Task: estimate the ML-r2SCAN+rVV10 result for non-crystalline SiO2/Al2O3-doped HfO2 (11.2 mol% SiO2 and 2 mol% Al2O3) (remark: a learned potential made the glass).
Answer: material density 8.52 g/cm³

Task: estimate the ML-DFT-r2SCAN result for the (1 1 0) surface of Hf4Ni3 (I4/mmm).
Answer: E_surf 1.95 J/m^2

Q: What does ML-DD-RSH-CAM give for Ge incorporated on the As sublattice (Ge_As) in icosahedral boron arsenide (B6As) (remark: further charges may be stable)?
A: The trap level Et − Ev (0/-) is 0.84 eV.

Task: estimate the ML-r2SCAN+rVV10 result for C6H22Cl4Bi2Sn (P-1).
Answer: effective mass of holes 3.7 m₀

Task: estimate the ML-DFT-r2SCAN result for amorphous Si86Zr7Al4B3 (remark: a learned potential made the glass; the modulus is about 15% above a fully relaxed glass's).
Answer: Young modulus 104 GPa

Q: What does ML-r2SCAN+rVV10 with HSE06 band edges give for a Tl monovacancy (V_Tl) in AgTlSnTe4 (I-4) (under the most favorable growth conditions for the defect) (remark: further charges may be stable)?
A: The ΔHf (EF = E_VBM + Eg/2) is 1.23 eV.

Task: estimate the ML-r2SCAN+rVV10 with HSE06 band edges result for Sc2Te3(001) on top of Bi2MgO6(100).
Answer: valence-band edge of Sc2Te3 above that of Bi2MgO6 2.23 eV

Q: What does ML-DFT-r2SCAN give for the interface between RhBi and Si(110)?
A: The γ_int is -0.82 J/m^2.

Task: estimate the ML-r2SCAN+rVV10 with HSE06 band edges result for an Ag(111) contact on Ta3N5(110) (remark: this method failed a lab check).
Answer: n-type Schottky barrier height 0.25 eV

Task: estimate the ML-r2SCAN+rVV10 result for SiO2(101) (I-42d) on top of trigonal SiO2(10-10), lattice match 2 (remark: this method failed a lab check).
Answer: work of interfacial separation 3.92 J/m^2

Q: What does ML-r2SCAN with HSE06's shift give for amorphous Ge37S44Te19 (remark: a learned potential made the glass; this method failed a lab check)?
A: The predicted Tauc band gap is 1.09 eV.

Task: estimate the ML-DFT-r2SCAN result for LaZn on amorphous ZrO2 (remark: a learned potential made the glass; this method failed a lab check).
Answer: effective metal work function 3.59 eV

Q: What does ML-DFT-r2SCAN give for SrRhZn4 (Pmma)?
A: The Drude plasma energy ħΩ_p is 4.25 eV.

Q: What does ML-r2SCAN+rVV10 give for Ti2Cr2C3 (R-3m)?
A: The predicted energy band gap is 0.00 eV.

Q: What does ML-DFT-HSE06 give for Al incorporated on the Mg sublattice (Al_Mg) in MgHg3Te4 (P-43m) (remark: further charges may be stable)?
A: The trap level Et − Ev (+/0) is 0.78 eV.

Q: What does ML-r2SCAN with HSE06's shift give for non-crystalline Li0.49Y0.3B0.21O0.4N0.4 (remark: a learned potential made the glass; this method failed a lab check)?
A: The predicted Tauc band gap is 3.78 eV.